Estimates for ideal, clean interfaces

CaF2 (110) (Fm-3m)/Cu3TaSe4 (110) (P-43m)
functional: ML-r2SCAN+rVV10
ideal work of separation: 0.56 J/m2

MnGa (001) (P4/mmm)/LaCuOSe (102) (P4/nmm)
functional: ML-r2SCAN+rVV10
remark: this method failed a lab check: work of separation
ideal work of separation: 1.68 J/m2

C2/c NdNbO4(010) on P-3m1 CaZn2P2(0001)
functional: ML-r2SCAN+rVV10
ideal work of separation: 0.73 J/m2

Hf3Ge (100) (P42/n)/V3Sn (100) (Pm-3n)
functional: ML-r2SCAN+rVV10
ideal work of separation: 3.86 J/m2

BN (111)A (F-43m)/SiO2 (101) (I-42d)
functional: ML-r2SCAN+rVV10
ideal work of separation: 3.4 J/m2

Sc3InN (111) (Pm-3m)/Er (10-11) (P63/mmc)
functional: ML-r2SCAN+rVV10
ideal work of separation: 2.8 J/m2

Ba2MgWO6 (111) (Fm-3m)/Al5C3N (0001) (P63/mmc)
functional: ML-r2SCAN+rVV10
ideal work of separation: 1.2 J/m2

CuMnAs (001) (P4/nmm)/InP (100) (F-43m)
functional: ML-r2SCAN+rVV10
remark: this method failed a lab check: work of separation
ideal work of separation: 2.26 J/m2

Pbcn Mo2C(010) on Pnma PbCl2(001)
functional: ML-r2SCAN+rVV10
remark: this method failed a lab check: work of separation
ideal work of separation: 1.33 J/m2

Pm-3m PrCd(100) on Pm-3m Ti3AlN(100)
functional: ML-r2SCAN+rVV10
ideal work of separation: 2.25 J/m2

TiW (110) (Fd-3m) [bcc (110)]/TaAs (001) (I41md)
functional: ML-r2SCAN+rVV10
ideal work of separation: 4.81 J/m2

AgAuF4 (110) (I4/mcm)/RbF (100) (Fm-3m)
functional: ML-r2SCAN+rVV10
ideal work of separation: 0.46 J/m2

ZnSb2O6 (100) (P42/mnm)/PbTe (110) (Fm-3m)
functional: ML-r2SCAN+rVV10
ideal work of separation: 0.92 J/m2

Sr4P2O (001) (I4/mmm)/Rb2PtCl6 (100) (Fm-3m)
functional: ML-r2SCAN+rVV10
ideal work of separation: 0.5 J/m2

YGe3 (010) (Cmcm)/Nb2GaC (0001) (P63/mmc)
functional: ML-r2SCAN+rVV10
ideal work of separation: 4.63 J/m2

Au (001) bonded to V-terminated 211 MAX-type V2AlC (0001)
functional: ML-r2SCAN+rVV10
remark: this method has passed no lab check, and failed one on pairs that react
ideal work of separation: 4.11 J/m2